Values estimated by a neural network for possibly hypothetical materials (not calculations)

With ML-r²SCAN, we obtain for the Os impurity in Ni at T = 900 K a free energy of grain boundary segregation of -0.15 eV.